ML-r2SCAN meta-GGA gives ScAl4N5 (R3m) an effective mass of holes of 2.33 mₑ.
ML-r2SCAN meta-GGA gives Ba3Te2O7 (P-1) an effective mass of holes of 3.3 mₑ.
ML-r2SCAN meta-GGA gives TlYW2O8 (C2/c) an effective mass of holes of 2.38 mₑ.
ML-r²SCAN+U predicts that Sr2SnMoPbO8 (P-1) has an effective mass of holes of 2.87 mₑ.